- Cu(001) on a Ca-terminated CaZrO3(010) substrate: ML-r2SCAN+rVV10 (remark: this method failed a lab check) work of interfacial separation per unit area 1.1 J/m^2
- melt-quenched amorphous Ge0.05Sb0.23Te0.72: ML-r2SCAN+rVV10 (remark: a learned potential made the glass) formation energy 0.0 eV/atom
- stack of two ZrF4 monolayers: ML-r2SCAN+rVV10 (remark: this method failed a lab check) separation work 0.45 J/m^2
- C2/c Pd5B2(100) on R-3m KLuS2(10-14): ML-r2SCAN+rVV10 (remark: this method failed a lab check) interface separation energy 1.3 J/m^2